At the ML-r2SCAN+rVV10 level, Ca₂Si₃O₈ (space group C2/m, No. 12) shows an average lattice thermal conductivity κL at 300 K without isotope scattering (Boltzmann transport equation, r2SCAN) of 7 W/(m K).